Machine-learning estimates for possibly hypothetical materials (not simulated directly)

With ML-r2SCAN, we obtain for SrCu3O4 (Cmmm, orthorhombic) a direction-averaged coefficient of linear thermal expansion (CLTE) at 300 K of 11.7 ×10⁻⁶ K⁻¹.
Calculations on Nd3MgGaS7 (P6_3, hexagonal) with ML-r2SCAN yield an effective mass (holes) of 1.13 m₀.
Calculations on the PbHfO3/KTaO3 heterojunction, strained to SrTiO3 (001) with an ML model of a dielectric-dependent hybrid + spin-orbit coupling (remark: this method failed a lab check) yield a band offset CBM(KTaO3) − CBM(PbHfO3) of -0.28 eV.
Calculations on K6MnS4 (10-10) (P6_3mc, hexagonal) with ML-r2SCAN yield a valence band maximum below the vacuum level of 2.17 eV.
With ML-r2SCAN, we obtain for a dilute Sc solute in iridium (Ir) (Fm-3m, cubic) an impurity solution energy relative to its pure element of -2.41 eV.
Calculations on amorphous 72.1SiO2·14Al2O3·11.6TiO2·2.3La2O3 with ML-r2SCAN (remark: a learned potential made the glass) yield an estimated band gap Eg including band-tail states of 3.23 eV.
With ML-DD-r2SCANH with spin-orbit coupling, we obtain for Ba2TeCl2 (Pnma, orthorhombic) an estimated electronic band gap of 3.34 eV.
With ML-HSE06, we obtain for a rubidium interstitial (Rb_i) in RbTbS2 (R-3m, rhombohedral) (remark: further charges may be stable; 4f levels left out) a (0/+1) defect level above the top of the valence band of 3.16 eV.